crystal  symmetry  theory  result
Nb$_3$Se$_2$S$_4$  P3m1  ML-r2SCAN+rVV10  imaginary part of the dielectric constant due to interband transitions at 1.5 eV 4.0
Au5CaGa3LaZn  P3m1  ML-r²SCAN  imaginary part of the dielectric constant due to interband transitions at 1.25 eV 27
Y$_4$SnIr$_3$O$_6$  P4/mmm  ML-r²SCAN  theoretical density 9 g/cm^3
P21/m Nb2Se3(10-1) on I41/amd Mo2N(001)  -  ML-r2SCAN+rVV10  shortest distance across the interface 2.5 Å